## tetragonal Al₃LaSi in I4mm
ML-r2SCAN+rVV10 results
predicted band gap: 0.0 eV

## orthorhombic La₂NbMn in Cmcm, (112) surface
ML-r2SCAN+rVV10 results
work function: 3.0 eV

## Y6LiIn5 in Cmmm
ML-DFT-r2SCAN results
shear modulus: 28 GPa

## orthorhombic NiNaRbAs₂ in Cmcm, antisite Rb on the Ni sublattice
ML-DFT-HSE06 results
remark: further charges may be stable
transition level above valence band (0/-1): 0.7 eV

## CuTi5Te10 in Cm, (001) surface
ML-r2SCAN+rVV10 results
surface energy: 0.3 J/m2

## cubic cesium chloride (110) on an orthorhombic Ag₂BaSnSe₄ (010) substrate
ML-r2SCAN+rVV10 with HSE06 band edges results
valence offset (film less substrate): -2.6 eV

## orthorhombic MgBiLiO₄ in Imma
ML-DFT-r2SCAN results
electronic permittivity by r2SCAN: 3.9

## (GeO₂)₀.₈₂₃(Ga₂O₃)₀.₁₄₃(HfO₂)₀.₀₃₄ glass
ML-r2SCAN+rVV10 results
remark: a learned potential made the glass
formation energy: -1.8 eV/atom

## (Al₂O₃)₀.₂₈₂(GeO₂)₀.₄₁(ZrO₂)₀.₃₀₈ glass
ML-r2SCAN+rVV10 results
remark: a learned potential made the glass
formation energy: -2.8 eV/atom

## glassy Fe₈₆Nb₇B₇ (at.%)
ML-DFT-r2SCAN results
remark: a learned potential made the glass
formation energy: 0.1 eV/atom

## trigonal CeRbCsF₆ in P3
ML-DFT-r2SCAN results
hole mass: 23 m_e

## Mn dissolved in Ti at 800 K
ML-DFT-r2SCAN results
free energy of segregation to grain boundaries: -0.2 eV

## rhombohedral Ti₂AgLaO₆ in R32, neutral vacancy on the O sublattice, in the oxygen-rich limit
ML-DFT-r2SCAN results
formation energy: 4.5 eV

## AgAl5S8 in F-43m
ML-r2SCAN+rVV10 results
predicted band gap: 1.9 eV

## triclinic Ga₂Al₄Sc₃F₂₇ in P1
ML-DFT-r2SCAN results
remark: without LO-TO splitting
highest zone-center phonon frequency: 721 cm-1

## tetragonal MnGa (101)/tetragonal gold(I) iodide (001) interface
ML-r2SCAN+rVV10 with HSE06 band edges results
remark: this method failed a lab check
electron barrier: 1.3 eV

## tetragonal CdTiRbAs₂ in I-4m2
ML-DFT-PBEsol results
formation energy: -0.5 eV/atom

## VPt₂ on top of c-BN (001)
ML-r2SCAN with HSE06 band edges results
remark: this method failed a lab check
electron barrier: 3.4 eV

## F-43m BAs(110) on P63/mmc V2AlC(0001)
ML-r2SCAN+rVV10 results
remark: this method failed a lab check
work of separation: 3.7 J/m²

## tetragonal BeCdO₂ in P4/nmm
ML-r2SCAN+rVV10 results
predicted band gap: 1.4 eV

## R-3m NaErS2(0001) on I41/amd YPO4(100)
ML-r2SCAN+rVV10 with HSE06 band edges results
remark: 4f levels left out
valence offset (film less substrate): 4.7 eV

## cubic CrSc₃C₄ in Pm-3m
ML-DFT-r2SCAN results
phonon-limited resistivity at 300 K: 40 μΩ cm

## triclinic sodium hexafluoroscandate in P1
ML-r2SCAN+U and HSE06 results
static dielectric constant: 7

## amorphous Se24Te76
an ML model of a learned potential results
density: 5.5 g/cm³

## Cs2TeSe4 in C2/m
ML-r2SCAN and r2SCAN+rVV10 results
static dielectric constant: 12

## titanium disilicide (010) (Cmcm) on cubic LaNi₂ (111)
ML-r2SCAN+rVV10 results
remark: this method failed a lab check
work of separation: 3.5 J/m²

## hexagonal Ta₆Sr₃Ge₄O₂₆ in P-62m, vacancy on the Ta sublattice, growth conditions giving the lowest defect formation energy
ML-r2SCAN with HSE06 band edges results
remark: further charges may be stable
formation energy with Fermi level in mid gap: 6.6 eV

## tungsten digermanide on top of silicon (110), with Se segregated at the interface
ML-DFT-r2SCAN results
interface energy: 0.9 J/m²

## monoclinic Ru₅NiZn₂MgY₆ in Cm
ML-DFT-r2SCAN results
predicted band gap: 0.0 eV

## BaAl2Si2GeO10 in Cmc21, (100) surface, from the bulk band edges
ML-DFT-HSE06 results
ionization energy: 8.5 eV

## orthorhombic Cd₂CaS₃ in Imm2, Ca-site Li, growth conditions giving the lowest defect formation energy
ML-r2SCAN+rVV10 with HSE06 band edges results
remark: further charges may be stable
formation energy with Fermi level in mid gap: 0.3 eV

## rhombohedral Lu₄Ca₃O₉ in R32
ML-DFT-r2SCAN results
electronic permittivity: 3.7